# Neural-network predictions for real and hypothetical materials

With ML-r2SCAN+rVV10, we obtain for CoC2S2O6F6 in bilayer form (remark: this method failed a lab check) a work of separation of 0.17 J/m².
Calculations on bilayer LiAsH2O2 with ML-r2SCAN+rVV10 (remark: this method failed a lab check) yield a work of separation of 0.19 J/m².
With ML-r2SCAN+rVV10, we obtain for AlAgSe3 in bilayer form (remark: this method failed a lab check) a work of separation of 0.29 J/m².
With ML-r2SCAN+rVV10, we obtain for bilayer CrAgP2Se6 (remark: this method failed a lab check) a work of separation of 0.26 J/m².
With ML-r2SCAN+rVV10, we obtain for MnAs in bilayer form (remark: this method failed a lab check) a work of separation of 0.46 J/m².
With ML-r2SCAN+rVV10, we obtain for SnTe2 in bilayer form (remark: this method failed a lab check) a work of separation of 0.32 J/m².
Calculations on bilayer NiPS3 with ML-r2SCAN+rVV10 (remark: this method failed a lab check) yield a work of separation of 0.28 J/m².
With ML-r2SCAN+rVV10, we obtain for ThNCl in bilayer form (remark: this method failed a lab check) a work of separation of 0.42 J/m².
With ML-r2SCAN+rVV10, we obtain for Ti2SbTe2 in bilayer form (remark: this method failed a lab check) a work of separation of 0.38 J/m².
Calculations on ZrCuSb2S6 in bilayer form with ML-r2SCAN+rVV10 (remark: this method failed a lab check) yield a work of separation of 0.34 J/m².
With ML-r2SCAN+rVV10, we obtain for NaTe2Br in bilayer form (remark: this method failed a lab check) a work of separation of 0.31 J/m².
Calculations on DyI2 in bilayer form with ML-r2SCAN+rVV10 (remark: this method failed a lab check) yield a work of separation of 0.22 J/m².
Calculations on Sr2CoO2Br2 in bilayer form with ML-r2SCAN+rVV10 (remark: this method failed a lab check) yield a work of separation of 0.33 J/m².
With ML-r2SCAN+rVV10, we obtain for CuCl(OH) in bilayer form (remark: this method failed a lab check) a work of separation of 0.45 J/m².
Calculations on Mn2NiSe4 in bilayer form with ML-r2SCAN+rVV10 (remark: this method failed a lab check) yield a work of separation of 0.47 J/m².
Calculations on BiSe2 in bilayer form with ML-r2SCAN+rVV10 (remark: this method failed a lab check) yield a work of separation of 0.34 J/m².
Calculations on LuBr(OH)2 in bilayer form with ML-r2SCAN+rVV10 (remark: this method failed a lab check) yield a work of separation of 0.75 J/m².
Calculations on bilayer TiTeS with ML-r2SCAN+rVV10 (remark: this method failed a lab check) yield a work of separation of 0.32 J/m².
With ML-r2SCAN+rVV10, we obtain for InTeBr in bilayer form (remark: this method failed a lab check) a work of separation of 0.20 J/m².
With ML-r2SCAN+rVV10, we obtain for TaTe2I2 in bilayer form (remark: this method failed a lab check) a work of separation of 0.24 J/m².
With ML-r2SCAN+rVV10, we obtain for bilayer PtTe2O4 (remark: this method failed a lab check) a work of separation of 0.54 J/m².
Calculations on bilayer FeCl2 with ML-r2SCAN+rVV10 (remark: this method failed a lab check) yield a work of separation of 0.21 J/m².
Calculations on MoPBr3 in bilayer form with ML-r2SCAN+rVV10 (remark: this method failed a lab check) yield a work of separation of 0.20 J/m².
Calculations on bilayer Pd2TlSe3 with ML-r2SCAN+rVV10 (remark: this method failed a lab check) yield a work of separation of 0.53 J/m².